Estimates, from a fitted model

For each compound: ML-estimated band gap [eV]; ML-estimated total thermal conductivity [W m⁻¹ K⁻¹]; ML-estimated ΔH_f [eV/atom]; ML-estimated temperature of fusion [K]; ML-estimated highest phonon frequency ω_max [cm⁻¹]
K<sub>2</sub>PO<sub>6</sub>As 5.27 1.8 -2.21 950 1137
Rb2SnBr3V3 1.05 1.5 -1.00 1100 265
TiCa<sub>3</sub>SiO<sub>7</sub> 3.91 1.9 -3.40 1900 947
MoS<sub>0.09</sub>Se<sub>1.91</sub> 1.51 24 -0.80 1500 389
CsGe<sub>5</sub>BSe<sub>12</sub> 2.11 0.68 -0.44 830 592
BaSmMn<sub>0.03</sub>Cu<sub>0.97</sub>S<sub>3</sub> 2.14 1.1 -1.93 1600 292
Sn<sub>0.997</sub>S<sub>0.1</sub>Se<sub>0.9</sub> 0.88 1.1 -0.45 1000 218
In1.79Sn0.21O3 3.68 5.4 -1.89 1900 695
AgYbV2O7 2.84 2.1 -2.52 1500 948
RbZn4BP2O11 5.17 1.9 -2.33 1400 1394
MnN<sub>2</sub>H<sub>6</sub>Br<sub>2</sub> 4.20 1.3 -0.66 590 2585
VBiZn<sub>2</sub>Se<sub>6</sub> (space group #36) 1.10 0.68 -0.60 1100 335
CsSnBr2Cl3 3.48 0.48 -1.40 510 345
P<sub>0.96</sub>As<sub>1.04</sub>O<sub>3</sub> 4.56 3.0 -1.80 600 1101
H6CrSeO7 3.14 1.7 -1.20 680 2777
H<sub>3</sub>NaO<sub>6</sub>S<sub>2</sub> 6.66 1.4 -1.31 490 2299
Co<sub>0.02</sub>Zn<sub>0.98</sub>Se<sub>2</sub>O<sub>5</sub> 3.82 1.8 -1.13 800 850
KYS4 2.54 2.0 -1.47 1200 459
K0.68Ag0.32InS2 2.31 1.1 -0.93 1100 349
Cu<sub>8</sub>K<sub>2</sub>S<sub>3</sub> 1.26 5.5 -0.39 1100 301
InKSiSe<sub>4</sub> 2.65 0.9 -0.88 1000 448
Sm1.75As0.25O3 4.38 1.8 -3.50 2100 682
TbTlS2 1.98 1.3 -1.67 1600 253
Al<sub>2</sub>BaSe<sub>4</sub> 4.19 1.4 -1.56 1500 420